Formula  Symmetry  Theory  Plasma energy [eV]
CaLaInSn  F-43m  ML-DFT (r2SCAN)  4.6
Al3V3Fe18Rh4  Pmma  ML-DFT (r2SCAN)  2.9
Sc-Bi-Pd-Au compound Sc3BiPd7Au  No. 174  ML-DFT (r2SCAN)  3.2
Ta-Nb-Rh compound Ta6Nb3Rh  No. 11  ML-DFT (r2SCAN)  4.0
Ba3Cu16Ge20  R-3m  ML-DFT (r2SCAN)  3.0
Ba-Pt-Al compound BaPt9Al3  No. 12  ML-DFT (r2SCAN)  3.3
La4GeSbSe2  No. 6  ML-r²SCAN+rVV10  3.0
MgSc3Ga6Cu2Ir8  No. 160  ML-DFT (r2SCAN)  3.5
Ta-Au-Al compound TaAu4Al  No. 65  ML-DFT (r2SCAN)  4.8
GdNi2O4  Fd-3m  ML-DFT (r2SCAN)  1.7
Zn-Fe-Pd-Au compound Zn2Fe3Pd6Au8  No. 12  ML-DFT (r2SCAN)  4.4
SrMg9Au2  I41/amd  ML-r²SCAN+rVV10  3.5